| Compound | Symmetry | Functional | Remark | Highest optical phonon frequency at Γ [cm-1] |
|---|---|---|---|---|
| KNa2GaN2 | I4/mmm, #139 | ML-r²SCAN | without LO-TO splitting | 640 |